Approximate values: calculated results with some random noise added.

The entry for Va_Hf-mediated Sr_Hf diffusion in hafnium oxide (HfO2) (Pca2_1, orthorhombic, polar orthorhombic, q=-6) records the approximate r²SCAN top of the highest hop in which the guest moves as about 2.83 eV.
For migration of the ruthenium interstitial in indium phosphide (InP) (F-43m, cubic, zinc-blende, q=+1, unpaired electrons: 3) (remark: The search reached its limit of time before it had tried every likely hop, so a lower path is likelier than usual), the approximate r²SCAN migration barrier (in all three dimensions) is about 0.7 eV.
Note on a vacant oxygen site adjacent to a vacant scandium site in C-type scandium oxide: binding energy (positive if they attract) (v_O(+1) + v_Sc(-3) → v_O–v_Sc(-2)) with approximate HSE06 is about 1.43 eV.
Approximate r²SCAN predicts the free energy of segregation to grain boundaries for Sb dissolved in Pt at 900 K to be about -0.41 eV.
This section concerns a carbon atom occupying a silicon lattice site adjacent to a hafnium atom occupying a silicon lattice site in α-quartz silica (remark: C_Si–Hf_Si(-2) can rearrange into a lower defect; C_Si–Hf_Si(-2) has rearranged away from the named sites; the host may rearrange around C_Si–Hf_Si(-2); C_Si–Hf_Si can rearrange into a lower defect), whose metastable transition level above valence band (-1/-2) in approximate r²SCAN is about 5.9 eV.
The segregation energy (from the interior of In0.5Ga0.5P) for Sn replacing Ga or In at the interface of In0.5Ga0.5P grown on GaAs(001) (1.56×10¹⁴ per cm²), according to approximate HSE06, is -0.1 eV.
For a system consisting of the In0.5Al0.5As/In0.5Ga0.5As(001) heterojunction with an interfacial N_As defect (1.44×10¹⁴ per cm²), the approximate r²SCAN segregation energy (from the interior of In0.5Ga0.5As) is about -0.66 eV.
In the approximate r²SCAN description of migration of the carbon interstitial in boron arsenide (BAs) (F-43m, cubic, zinc-blende, q=-2), the migration barrier (at least along [0 0 1]) is about 1.62 eV.
The approximate PBE0 value of the binding energy (positive if they attract) (v_F(+1) + H_i(+1) → v_F–H_i(+2)) for a vacancy of F next to interstitial H in CaF2 (Fm-3m) is about -0.17 eV.
If approximate r²SCAN is used for Va_O-mediated F_O diffusion in hafnium silicate (HfSiO4) (I4_1/amd, tetragonal, zircon-type, q=+3) (remark: The guest and the vacancy have formal charges of one sign, so they may repel, and be kept together only by the definition; The r2SCAN search in 324 sites also met a path whose top is at only about 1.7 eV), the resulting top of the highest hop in which the guest moves is 2.53 eV.
The approximate HSE06 number for the binding energy (positive if they attract) (between neutral defects) of an arsenic atom occupying a germanium lattice site adjacent to a vacant germanium site in rutile germanium dioxide (P4_2/mnm, tetragonal) (remark: the host may rearrange around As_Ge–v_Ge(0); As_Ge–v_Ge can rearrange into a lower defect; v_Ge(0) can rearrange into a lower defect; the host may rearrange around v_Ge(0); v_Ge can rearrange into a lower defect) is 3.1 eV.
The table lists the approximate HSE06 with spin–orbit coupling shift of the electron barrier for the antimony dopant replacing silicon at site 1 of atomic plane 2 (coordinated by 4 Si) at the interface between silicon and amorphous Co0.50Si0.50, sample 4 as -0.12 eV.
Within the approximate r²SCAN approximation, the lowest energy found relative to the nearest pair (charge -3, 4.92 Å apart) for a carbon atom occupying an oxygen lattice site adjacent to an indium atom occupying a hafnium lattice site in monoclinic hafnium oxide takes the value 0.05 eV.
Next is a fluorine atom occupying an oxygen lattice site adjacent to an yttrium atom occupying a hafnium lattice site in hafnium silicate (HfSiO4) (I4_1/amd, tetragonal), where approximate r²SCAN puts the lowest energy found relative to the nearest pair (charge 0, 4.89 Å apart) at about 0.32 eV.
